Estimated by a model fitted to DFT

We ran estimated r2SCAN+rVV10 on Ta₂Se(001) [P4/nmm]/AgYTe₂(100) [P4̄2₁m] (remark: this method failed a lab check: work of separation) and found that its work of separation is 0.29 J/m².
When Pt₃Si(101̄) [C2/m]/HgF₂(110) [Fm3̄m] is calculated with estimated r2SCAN+rVV10 (remark: this method failed a lab check: work of separation), the work of separation is 1.84 J/m².